Estimates, from a fitted model

For each compound: ML-estimated volume per atom V₀ [Å³]; ML-estimated Debye temperature [K]; ML-estimated total thermal conductivity [W/(m K)]; ML-estimated energy of formation [eV/atom]; ML-estimated elastic modulus E [GPa]
Li12Ce11B16: 17.2 330 9 -0.37 80
CsTa3AuCl11: 26 150 0.9 -1.46 29
ErNiIn: 19.7 250 14 -0.54 100
monoclinic Cs4Ho3S14 (space group No. 15): 28 190 1.1 -1.37 32
Na9La3Pr4B6O24: 13.2 400 1.3 -2.96 100
MgCs2H12Se2O14: 12.5 260 0.9 -1.29 26
YbNi2P2: 13.7 350 24 -1.01 190
Fe4YH9C9O21: 12.1 380 2.9 -1.30 47
triclinic Sr4Hf2Ta2O13 (space group No. 1): 13.6 430 2.4 -3.50 210
Ba2SrAlF9: 15.2 320 1.6 -4.15 73
SmEu2CuSe6: 24 210 1.0 -1.59 66
SiGdAl2Ge: 21 340 22 -0.51 100
AsCl5GaH9Sn4: 19.5 170 1.0 -0.46 18
Ca2TiTeS6: 23 290 1.0 -1.37 54
C5H7F3CsO2V: 11.9 240 1.2 -0.93 19
CaH4Co2O2F8: 10.7 390 1.9 -2.17 55
K3Sc2Nb3F24: 16.4 260 1.4 -3.49 35
PtI2: 32 120 2.5 -0.16 27
PrB5O9: 9.9 630 4.1 -2.97 160
HfSe2O8: 13.4 340 3.3 -1.56 90
K3Na8ZnS6Li2O36: 14.0 340 1.1 -1.41 36
Zr0.368P0.552S: 21 280 3.3 -1.10 53
Ag2Te2W2O13: 13.2 300 1.7 -1.39 100
AuP3H9C3O3: 11.8 230 1.6 -0.38 16